Machine-learning estimates for materials that may not exist

At the ML-r²SCAN level, PtPd₁₀NiCu₂ (P3) shows an imaginary dielectric function ε2 (interband only) at 3 eV of 10.3.
According to ML-r²SCAN, Pt₄ScCa₃ (P4/mmm) has an imaginary dielectric function ε2 (interband only) at 3 eV of 5.15.
According to ML-r²SCAN, Ni3Rh4Ge4 (Immm) has an imaginary dielectric function ε2 (interband only) at 3 eV of 12.8.
At the ML-r²SCAN level, CuMoVPt (F-43m) shows an imaginary dielectric function ε2 (interband only) at 3 eV of 23.3.
According to ML-r²SCAN, ZnAu₄Sc₂Ba (R-3m) has an imaginary dielectric function ε2 (interband only) at 3 eV of 8.2.
At the ML-r²SCAN level, Ni₂Te₂Mo₇P₆ (P6₃/m) shows an imaginary dielectric function ε2 (interband only) at 3 eV of 16.2.
At the ML-r²SCAN level, PdLa₆Sb (P4/mmm) shows an imaginary dielectric function ε2 (interband only) at 3 eV of 9.8.
According to ML-r²SCAN, Au₄V₃Al₁₃DySr₆ (I4mm) has an imaginary dielectric function ε2 (interband only) at 3 eV of 13.2.
At the ML-r²SCAN level, Al₃PtY (I4mm) shows an imaginary dielectric function ε2 (interband only) at 3 eV of 12.9.
At the ML-r²SCAN level, Sn₃Ti₅Si (P6₃/mcm) shows an imaginary dielectric function ε2 (interband only) at 3 eV of 13.0.
According to ML-r²SCAN, AgCuP (F-43m) has an imaginary dielectric function ε2 (interband only) at 3 eV of 5.67.
According to ML-r²SCAN, In₄SiCN₂ (Pm) has an imaginary dielectric function ε2 (interband only) at 3 eV of 10.6.